| crystal | theory | remark | predicted Tauc gap [eV] |
|---|---|---|---|
| Cu₈Ge₂₀Se₇₂ glass | ML-r2SCAN with HSE06's shift | a learned potential made the glass; this method failed a lab check | 1.52 |
| S₇Se₉₃ glass | ML-r2SCAN with HSE06's shift | a learned potential made the glass; this method failed a lab check | 1.50 |
| amorphous Nb72Sn28 oxide | ML-r2SCAN with HSE06's shift | a learned potential made the glass; this method failed a lab check | 4.08 |
| amorphous Si68In27B5 oxide | ML-r2SCAN with HSE06's shift | a learned potential made the glass; this method failed a lab check | 4.39 |
| amorphous Sn62Al33Ga5 oxide | ML-r2SCAN with HSE06's shift | a learned potential made the glass; this method failed a lab check | 2.78 |
| Ta₀.₅₁Y₀.₄₉O₂.₀₁ glass | ML-r2SCAN with HSE06's shift | a learned potential made the glass; this method failed a lab check | 4.97 |
| Te₀.₅₅Si₀.₄₁Al₀.₀₄O₁.₉₈ glass | ML-r2SCAN with HSE06's shift | a learned potential made the glass; this method failed a lab check | 3.77 |
| Ga₄₂P₆Se₅₂ glass | ML-r2SCAN with HSE06's shift | a learned potential made the glass; this method failed a lab check | 1.76 |
| Si₀.₇₂Zr₀.₂₂Mg₀.₀₆OxNy glass (N/(N+O) = 0.18) | ML-r2SCAN with HSE06's shift | a learned potential made the glass; this method failed a lab check | 4.54 |
| Sn₀.₅In₀.₄₂Ge₀.₀₈O₁.₇₉ glass | ML-r2SCAN with HSE06's shift | a learned potential made the glass; this method failed a lab check | 2.19 |
| amorphous Te54Nb46 oxide | ML-r2SCAN with HSE06's shift | a learned potential made the glass; this method failed a lab check | 3.65 |
| amorphous Sb39Al61 | ML-r2SCAN with HSE06's shift | a learned potential made the glass; this method failed a lab check | 1.36 |
| Ba₀.₅₇Ta₀.₂₄Si₀.₁₉O₁.₅₅ glass | ML-r2SCAN with HSE06's shift | a learned potential made the glass; this method failed a lab check | 5.26 |
| amorphous Ta53Y47 oxide | ML-r2SCAN with HSE06's shift | a learned potential made the glass; this method failed a lab check | 4.96 |
| amorphous Hf62Ti16Si15Mo7 oxide | ML-r2SCAN with HSE06's shift | a learned potential made the glass; this method failed a lab check | 4.15 |
| Hf₀.₈₄Ti₀.₀₈Y₀.₀₈O₁.₉₆ glass | ML-r2SCAN with HSE06's shift | a learned potential made the glass; this method failed a lab check | 4.50 |